Neural-network predictions.

Within ML-r2SCAN meta-GGA, a film of HfGa on a-SiO2 (remark: a learned potential made the glass; this method failed a lab check) is found to have an effective metal work function of 4.09 eV.
a film of Cd3Si on a-HfO2, with 7 interfacial O atoms per nm² was studied in ML-r2SCAN meta-GGA (remark: a learned potential made the glass; this method failed a lab check), where its effective metal work function equals 4.58 eV.
crystalline ZrHfN2 on amorphous Al2O3 with 7 O/nm² between them was studied in ML-r2SCAN meta-GGA (remark: a learned potential made the glass; this method failed a lab check), where its effective metal work function equals 4.68 eV.
Within ML-r2SCAN meta-GGA, a film of Cu3Ag on a-HfO2 (remark: a learned potential made the glass; this method failed a lab check) is found to have an effective metal work function of 3.99 eV.
Within ML-r2SCAN meta-GGA, a film of crystalline TaC on a-HfSiO4 (remark: a learned potential made the glass; this method failed a lab check) is found to have an effective metal work function of 4.24 eV.
Al3Pt on amorphous HfO2 with 7 O/nm² between them was studied in ML-r2SCAN meta-GGA (remark: a learned potential made the glass; this method failed a lab check), where its effective metal work function equals 3.52 eV.
Within ML-r2SCAN meta-GGA, a film of Mo3Ca on a-HfO2 (remark: a learned potential made the glass; this method failed a lab check) is found to have an effective metal work function of 3.27 eV.
Within ML-r2SCAN meta-GGA, a film of crystalline Ti3MoC4 on a-HfO2, with 4.5 interfacial O atoms per nm² (remark: a learned potential made the glass; this method failed a lab check) is found to have an effective metal work function of 3.85 eV.
Within ML-r2SCAN meta-GGA, a film of PdN on a-HfO2 (remark: a learned potential made the glass; this method failed a lab check) is found to have an effective metal work function of 4.44 eV.
a film of largely disordered LaMo on a-ZrO2, with 4.5 interfacial O atoms per nm² was studied in ML-r2SCAN meta-GGA (remark: a learned potential made the glass; this method failed a lab check), where its effective metal work function equals 3.41 eV.
Within ML-r2SCAN meta-GGA, crystalline NbW on amorphous Al2O3 with 7 O/nm² between them (remark: a learned potential made the glass; this method failed a lab check) is found to have an effective metal work function of 4.68 eV.
Within ML-r2SCAN meta-GGA, a film of Tl3Ta on a-HfSiO4, with 2 interfacial O atoms per nm² (remark: a learned potential made the glass; this method failed a lab check) is found to have an effective metal work function of 4.44 eV.
a film of Re3Ti on a-HfO2, with 2 interfacial O atoms per nm² was studied in ML-r2SCAN meta-GGA (remark: a learned potential made the glass; this method failed a lab check), where its effective metal work function equals 4.05 eV.
Within ML-r2SCAN meta-GGA, a film of crystalline Hf3Ti on a-Al2O3, with 4.5 interfacial O atoms per nm² (remark: a learned potential made the glass; this method failed a lab check) is found to have an effective metal work function of 3.55 eV.
a film of Au3Nb on a-Al2O3 was studied in ML-r2SCAN meta-GGA (remark: a learned potential made the glass; this method failed a lab check), where its effective metal work function equals 4.68 eV.
a film of crystalline Nb3Ru on a-Al2O3 was studied in ML-r2SCAN meta-GGA (remark: a learned potential made the glass; this method failed a lab check), where its effective metal work function equals 4.10 eV.